# ML estimates for materials that may not exist (not first-principles results)

formula, theory, valence offset (film less substrate) [eV]
I-42d CuAlTe2(110) on Fd-3m Ge(111), ML-r2SCAN+rVV10 with HSE06 band edges, -0.84
HgCdO2(100) on top of cubic ZrO2(111), ML-r2SCAN+rVV10 with HSE06 band edges, 0.71